* Y2CdGa3AsPd3 (space group I4/mmm): ML-DFT-PBEsol predicted bandgap energy 0.00 eV
* tetragonal Ba3SiO5(112) on cubic Gd3Ga5O12(110): ML-r2SCAN+rVV10 with HSE06 band edges (remark: 4f levels left out) VBM of Ba3SiO5 relative to Gd3Ga5O12 1.59 eV
* 1L-α-In2Se3 (tetrahedral In down)/Sn(100): ML-r2SCAN+rVV10 unrelaxed work of adhesion 0.30 J m⁻²
* Mg4VRh5 (space group Cmmm): ML-DFT-r2SCAN B_0 140 GPa
* Nb21TcMo2C15 (space group Pmc21): ML-DFT-r2SCAN modulus of rigidity 151 GPa
* Rb2MnBr4 (space group Pnma): ML-r2SCAN+U+rVV10 and HSE06 electronic dielectric constant 2.72
* CsSn2GeBS6 (space group R3): ML-r2SCAN and r2SCAN+rVV10 low-frequency dielectric constant 11.6
* amorphous La20Sb2Te78: ML-r2SCAN+rVV10 (remark: a learned potential made the glass) material density 5.79 g/cm^3
* non-crystalline Fe55Co15B30 (at.%): ML-DFT-r2SCAN (remark: a learned potential made the glass; the modulus is about 15% above a fully relaxed glass's) Young's modulus (Y) 203 GPa
* Tl2OsI4Cl2 (space group C2/m): ML-DFT-HSE06 predicted bandgap energy 1.13 eV
* K4GeO4 (space group P-1), F-on-O substitution, at the chemical potential limit most favorable to the defect: ML-r2SCAN+rVV10 with HSE06 band edges (remark: further charges may be stable) E_form (E_F at midgap) 0.56 eV
* Tl2Hg2ZnS4 (space group Ibam): ML-r2SCAN+rVV10 B_0 32.0 GPa